Estimates, from a fitted model

# ML-estimated bandgap [eV]
WSe1.3Te0.7 = 1.32
Al0.9In0.1Se (space group P-6m2, hexagonal) = 2.36
Ag2ZrF2(SO3)2 = 3.53
Zn(Bi19S29)2 = 1.26
Al0.6In0.4N = 3.23
Fe(NCO)2 = 3.38
TaH0.25Ag0.75Se2O7 = 3.59
Ba3As1.6P2.4 = 0.74
BaKSe2 = 1.90
InSe0.7Te0.3 = 1.07
SiAg2HgO4 = 2.15
Pb0.88Sn0.12Se = 0.09
SiGe4Mo2O12 = 2.84
Yb2CdTe4 (space group Fd-3m, cubic) = 1.22
Ca3Se3ClO8 = 4.77
Zn2Si = 0.90
Al1.9La0.1CdS4 = 3.80
Sr5Cd(Ga2S5)3 = 3.43
NaNdSb2O6 = 3.09
Ga0.99Cu1.01Se2.65 = 1.34
Li10Zn4Ge4Se17 = 2.12
Cd1.4Mg0.6Si (space group Fm-3m, cubic) = 0.53
In1.94Tl0.06Bi3Se7I = 1.21
ScAgS2 = 2.07